ML estimates for real and hypothetical materials.

Formula, Symmetry, Method, Result
La3Al4Si2, Ccce, ML-r²SCAN, ΔE_f -0.61 eV per atom
Na9Pr12Ta3Si8S46, Cc, ML-r²SCAN, CBM effective mass 5.1 mₑ